Estimated by a model fitted to DFT

According to ML-r2SCAN+rVV10, Cmcm NaAlF4(010) on Fm-3m Mg2Ge(110) has a work of separation of 0.28 J/m².
At the ML-r2SCAN+rVV10 level, the PtSb(10-10)/Sb₂Se₃(100) interface (remark: this method failed a lab check: work of separation) shows a work of separation of 0.31 J/m².
At the ML-r2SCAN+rVV10 level, Zr(0001) on NiSi2(110) (fluorite structure) (remark: this method has passed no lab check, and failed one on pairs that react) shows a work of separation of 4.01 J/m².
According to ML-r2SCAN+rVV10, the ScPt₃(110)/Zn(0001) interface has a work of separation of 3.5 J/m².